Predictions of a model fitted to DFT for known or invented materials (not simulated directly)

When Pm-3m ScF3(110) on F-43m SiGe(110) is calculated with ML-r2SCAN+rVV10 (remark: this method failed a lab check), the separation work is 1.04 J m⁻².
We ran ML-r²SCAN on Sr6Mn2Zn9Ag6 (Immm) and found that its bulk modulus is 46.5 GPa.
We ran ML-r²SCAN on the crystalline Ti3WC4/ZrO2 interface (remark: a learned potential made the glass; this method failed a lab check) and found that its effective work function is 4.13 eV.
When the Mo host with Pd solute at T = 550 K is calculated with ML-r²SCAN, the ΔG_seg (bulk → GB) is -1.18 eV.
We ran ML-r2SCAN with hybrid band edges on Nb0.8Sr0.2O1.6N0.4 deposited on Si (remark: a learned potential made the glass; this method failed a lab check) and found that its electron tunneling barrier is 0.14 eV.
We ran ML-r²SCAN on ScCo4B4 (101) (P2/c, No. 13) and found that its E_surf is 2.49 J m⁻².
We ran ML-HSEsol on Al4GeTe4 (I-4, No. 82) (remark: without LO-TO splitting) and found that its highest phonon wavenumber at q = 0 (without LO–TO splitting) is 378 cm-1.
When orthorhombic perovskite-structured CaTiO3(100) with a Rh(111) overlayer is calculated with ML-r2SCAN+rVV10 with HSE06 band edges, the barrier height Φ_Bn is 0.44 eV.